Machine-learning estimates, not calculations

## zincblende AlAs, Zr-Cr pair (Zr(Al)–Cr(i))
ML-predicted HSE results
remark: shallow levels aren't counted
donor level (+1/0) above E_v: 1.61 eV

## wurtzite GaN, S-W pair (SN–WGa)
surrogate HSE results
remark: shallow levels aren't counted
double donor level (+2/+1) above E_v: 2.15 eV

## tetragonal SnO [P4/nmm], diffusion of interstitial Si, net charge +4
estimated r²SCAN results
migration barrier: 1.42 eV

## Al2O3 [C2/m], C migration by the vacancy mechanism, θ-phase, on O's site, paired with a vacancy of O, charge +2
surrogate HSE results
migration barrier: 2.8 eV

## zincblende CdTe, Li-vacancy pair (LiCd–VCd)
surrogate HSE results
E_b (positive = bound) for E_F = E_v + E_g/2: -0.22 eV

## diamond-cubic Si [Fd-3m], diffusion of interstitial vanadium, singly positive
surrogate r²SCAN results
migration barrier: 1.18 eV

## β-SiC, Si-vacancy pair (SiC–VSi)
surrogate HSE results
E_b (positive = bound) for E_F = E_v + E_g/2: 2.59 eV

## HfSiO4 [I41/amd], Be on Hf's site next to a vacancy of O
surrogate HSE results
E_b (positive = bound) for Be(Hf)⁻² + V(O)⁺² -> (Be(Hf)-V(O))⁰: 2.9 eV

## monoclinic ZrO2 [P21/c], Be-O pair (BeZr–OZr)
surrogate HSE results
E_b (positive = bound) for Be(Zr)⁻¹ + O(Zr)⁺¹ -> (Be(Zr)-O(Zr))⁰: 1.5 eV

## cubic BAs [F-43m], Ca on B's site next to P on B's site
ML-predicted HSE results
E_b (positive = bound) for Ca(B)⁻¹ + P(B)⁺¹ -> (Ca(B)-P(B))⁰: 0.54 eV

## α-quartz SiO2 [P3221], P-Se pair (PSi–SeO)
estimated HSE results
E_b (positive = bound) for neutral pair from neutral constituents: 0.81 eV

## zincblende ZnSe, La-vacancy pair (LaZn–VSe)
estimated HSE results
E_b (positive = bound) for n-type limit, E_F = E_c: 1.83 eV

## wurtzite AlN [P63mc], As on N's site next to Ca on Al's site
surrogate HSE results
remark: shallow levels aren't counted
acceptor level (0/−1) above E_v: 2.34 eV

## cubic Y2O3 [Ia-3], Zn-O pair (Zn(Y)–O(i))
ML-predicted HSE results
E_b (positive = bound) for Zn(Y)⁻¹ + O(i)⁰ -> (Zn(Y)-O(i))⁻¹: 0.52 eV

## Ga2O3 [C2/m], W migration by the vacancy mechanism, β-phase, on Ga's site, paired with a vacancy of Ga, charge -2
ML-predicted r²SCAN results
migration barrier: 2.89 eV

## monoclinic HfZrO4 [Pc], Cd-Ta pair (CdHf–TaHf), an ordered alloy
surrogate HSE results
E_b (positive = bound) for Cd(Hf)⁻¹ + Ta(Hf)⁺¹ -> (Cd(Hf)-Ta(Hf))⁰: 0.33 eV

## bulk 2H-WSe2 [P63/mmc], diffusion of interstitial B, triply positive
surrogate r²SCAN results
migration barrier: 1.08 eV

## rutile GeO2 [P42/mnm], Lu on Ge's site next to P on Ge's site
ML-predicted HSE results
E_b (positive = bound) for neutral pair from neutral constituents: 3.99 eV

## zircon (ZrSiO4), H-K pair (H(i)–K(i))
estimated HSE results
E_b (positive = bound) for neutral pair from neutral constituents: 3.46 eV

## cubic In2O3, Ga-Cr pair (Ga(In)–Cr(i))
estimated HSE results
E_b (positive = bound) for Ga(In)⁰ + Cr(i)⁺³ -> (Ga(In)-Cr(i))⁺³: 0.52 eV

## rutile SnO2 [P42/mnm], diffusion of interstitial C, doubly positive
estimated r²SCAN results
migration barrier: 1.17 eV

## hexagonal La2O3 [P-3m1], C on La's site next to a vacancy of La
surrogate HSE results
remark: shallow levels aren't counted
transition level (−2/−4) above E_v: 4.37 eV

## orthorhombic Si2N2O [Cmc21], diffusion of interstitial C, net charge 0
estimated HSE results
migration barrier: 1.66 eV

## garnet Y3Al5O12 [Ia-3d], diffusion of interstitial In, singly positive
ML-estimated r²SCAN results
migration barrier: 0.78 eV